Machine-learning estimates, not calculations

Compound; Method; Interfacial work of separation [J/m²]
trinickel diselenide (10-11) [R32] covered by Ba2Nb5O9(001) [P4/mmm]; ML-estimated r2SCAN+rVV10; 1.29